Values estimated by a neural network (not first-principles results)

1. Cs2Li2SiS4 in P-1: ML-r²SCAN+rVV10 bulk modulus K 24.1 GPa
2. Zn3Cs2F8 in Cmmm, #65: ML-DFT (r2SCAN) bulk modulus K 66 GPa
3. SnHf in R-3m, #166: ML-DFT (r2SCAN) bulk modulus K 95 GPa
4. Cu3RhMg4 in P4/mmm, #123: ML-DFT (r2SCAN) bulk modulus K 86 GPa
5. Mn9Co4As8Pd3 in P-3m1, #164: ML-DFT (r2SCAN) bulk modulus K 112 GPa
6. PdCu2Ti7N2 in Cmmm, #65: ML-DFT (r2SCAN) bulk modulus K 173 GPa
7. Hf6Sc4Ti2Be9Ir3 in C2/m: ML-DFT (PBEsol) bulk modulus K 122 GPa
8. BeZr2Si in P21/m, #11: ML-DFT (r2SCAN) bulk modulus K 134 GPa
9. In3O8 in R-3, #148: ML-DFT (r2SCAN) bulk modulus K 113 GPa
10. C2H4N8O6 in P-1, #2: ML-DFT (r2SCAN) bulk modulus K 12.5 GPa
11. Ga35MgN36 in P3m1, #156: ML-DFT (r2SCAN) bulk modulus K 196 GPa
12. U5Ge6H2 in P-3c1: ML-DFT (r2SCAN) bulk modulus K 84 GPa